Estimates for ideal, clean interfaces

1. I4/mmm NbGa₃ (101) on P-3m1 MgBr₂ (0001): ML-predicted r²SCAN+rVV10 (remark: this method failed a lab check: work of separation) work of separation W_sep 0.25 J/m^2
2. Pm-3m YPd₃ (111) on Pm-3m YPt₃ (111): ML-predicted r²SCAN+rVV10 work of separation W_sep 3.82 J/m^2
3. Immm Ti₃B₄ (001) on I4₁/amd ScPO₄ (110): ML-predicted r²SCAN+rVV10 (remark: this method failed a lab check: work of separation) work of separation W_sep 1.6 J/m^2
4. P6₃/mmc TiSe (10-10) on P4₂/mnm RuIn₃ (101): ML-predicted r²SCAN+rVV10 (remark: this method failed a lab check: work of separation) work of separation W_sep 1.64 J/m^2
5. Pm-3m TiRe(100) on P63/mmc Ti(10-10): ML-predicted r²SCAN+rVV10 work of separation W_sep 6.34 J/m^2
6. P6₃/mmc Mg (10-10) on R-3m B₆As (10-11): ML-predicted r²SCAN+rVV10 (remark: this method failed a lab check: work of separation) work of separation W_sep 2.55 J/m^2
7. Pm-3m MgPd (110) on Pnma YF₃ (010): ML-predicted r²SCAN+rVV10 (remark: this method failed a lab check: work of separation) work of separation W_sep 0.73 J/m^2
8. Pm-3n Mo3Ga(110) on Pbam Ru5Si3(110): ML-predicted r²SCAN+rVV10 work of separation W_sep 5.39 J/m^2